Estimates, from a fitted model

ML-estimated elastic modulus [GPa]
Mn1.62Cr0.4V1.076O0.904: 210
N0.98Sb0.02: 5.0
Sc2(CO3)3: 80
Mn6Ni16Ge7: 140
Ti3Si0.68Ge0.32C2: 320
aluminum difluoride (AlF2) [Fm-3m, no. 225]: 51
CTa0.2Ti0.8: 490
Al1.05Mo0.0097Co0.9603Ni1.98 [Fm-3m]: 180